Compound & Symmetry & Case & Functional & Remark & Ionization potential [eV] \\
\hline
Ag2CdS2 & P21/c & (010) surface & ML-r²SCAN+rVV10 & - & 5.77 \\
Li4Ti3S8 & R-3m & (01-18) surface & ML-r2SCAN & - & 5.74 \\
Mg4TeSe3 & P-43m & (100) surface & ML-r2SCAN & - & 6.03 \\
SiSe2 & P42/nmc & (001) surface & ML-r²SCAN+rVV10 & - & 5.40 \\
Co$_3$B$_7$O$_{13}$Br & F222 & (100) surface plane & ML-r2SCAN & - & 6.31 \\
Li$_3$HoP$_2$ & P-3m1 & (0001) surface plane & ML-r2SCAN & 4f levels left out & 2.99 \\
Ba$_2$Ge & Pnma & (100) surface plane & ML-r²SCAN+rVV10 & - & 1.81 \\
ScOBr & P4/nmm & (001) surface plane & ML-LDA & - & 7.55 \\
SrCa$_2$Ga$_2$N$_4$ & P2$_1$/c & (110) surface plane & ML-r2SCAN & - & 2.86 \\
Ba2PbMoO6 & C2/m & (11-2) surface & ML-r2SCAN & - & 5.31 \\
As$_2$O$_5$ & Pnma & (210) surface plane & ML-r2SCAN & - & 8.78 \\
RaMgO$_2$ & I4/mcm & (213) surface plane & ML-r2SCAN & - & 3.54 \\
Ca6VO8 & Fm-3m & (111) surface & ML-r2SCAN & - & 2.63 \\
HfFeTiO$_7$ & P-3 & (0001) surface plane & ML-r²SCAN+U+rVV10 & - & 8.32 \\
Ag$_4$I$_3$Br & I-42m & (102) surface plane & ML-r2SCAN & - & 6.05 \\
Al$_2$Se$_5$ & C2/m & (221) surface plane & ML-r2SCAN & - & 5.73 \\